Estimates, from a fitted model

Columns: ML-estimated Debye temperature [K]; ML-estimated fusion temperature [K]; ML-estimated highest optical phonon frequency [cm⁻¹]; ML-estimated mean atomic volume [Å³]
Ta0.9Pr0.1 230 2521 206 19.5
Cd₃IBr₅ 143 814 176 30
Bi₂Fe₂Sr 173 1195 209 24
Sc₀.₈₄V₀.₁₆N₀.₈₆Cl₀.₁₃ 629 2344 705 12.4
CoBi2O4 235 1264 621 15.2
CeO₃As 374 1630 696 14.2
Cr₁₂Yb₂P₇ 453 1733 437 13.4
Te₈SiIr₄ 231 1472 332 23
Cr₃Nb₇B₈ 719 2611 705 11.1
Fe₂EuGe₂ 292 1434 276 17.7
TbMn4Ge8 388 1224 292 15.9
Ni₂LaGe₂S 334 1518 304 17.3
Ce5AgPb3 146 1417 156 31
Be₀.₉Zn₀.₁ 1028 1545 780 8.8
Y4RuMg 243 1192 238 27
LiFeTe2O8 472 1212 827 11.2
RuBi2S 160 1090 289 23
Pt₀.₅₁Ga₀.₄₉ 272 1380 227 14.8
YbNi6Ge6 369 1320 328 13.9
Al₂Ni₂Er 321 1552 357 16.1
NiZnNbSbF₆ 284 967 595 14.7
Sr3LaB9Au3 398 1820 872 14.8
Li₀.₉₇S₀.₀₃ 328 481 356 21
Mn₂.₆₉Fe₀.₆₀₁₄Co₀.₀₁₈₆Ge 393 1384 300 13.1